Ta3Si/amorphous ZrO2 stack
functional: ML-r2SCAN meta-GGA
remark: a learned potential made the glass; this method failed a lab check
effective work function: 4.0 eV